A fitted model's guesses

Sr4HfSiO8 (C2/c, #15); ML-r2SCAN; bulk modulus K: 106 GPa
MgZn4S5 (P3m1, #156), Mg-site Li; ML-r²SCAN with HSE06 band edges (remark: further charges may be stable); ε(0/1−) − E_v: 0.4 eV
NiBr2 (P-3m1, #164), at 300 K; ML-r²SCAN+rVV10; isotopically pure κ_ph: 7 W m⁻¹ K⁻¹
crystalline HfRuC2 on amorphous Al2O3; ML-r2SCAN (remark: a learned potential made the glass; this method failed a lab check); Φ_m,eff: 4.2 eV
Nb2Te2Po (P21/m); ML-r2SCAN; ω_p: 1.5 eV
a-Co-P-B (16 at.% P and 8 at.% B, balance Co); ML-r2SCAN (remark: a learned potential made the glass); mass density: 8.0 g/cm^3
Al0.75In0.25N/In0.3125Al0.25Ga0.4375N heterojunction, pseudomorphic on Al0.5625Ga0.4375N(0001); ML-HSE06 with spin–orbit coupling (remark: this method failed a lab check); barrier height for electrons going from In0.25Al0.75N to In0.3125Al0.25Ga0.4375N: -0.6 eV
Sr2In2O5 (Pbcm, #57); ML-r2SCAN; electron effective mass: 0.3 m0
AgMnAlTe3 (Pc); ML-HSE06 with spin-orbit coupling; estimated band gap: 2.1 eV
InAlO3 (P63/mmc), interstitial Al, in the growth that favours it most; ML-r²SCAN with HSE06 band edges (remark: further charges may be stable); midgap formation energy: 3.1 eV
non-crystalline Se-As-Te-Ge (15 at.% As, 12 at.% Te and 8 at.% Ge, balance Se); ML-HSE06 (remark: a learned potential made the glass); estimated gap without tail states: 2.0 eV
non-crystalline tantalum zirconium hafnium oxide (Ta0.4Zr0.32Hf0.28O2.2); ML-r²SCAN+rVV10 (remark: a learned potential made the glass); formation energy per atom (E_form): -3.4 eV per atom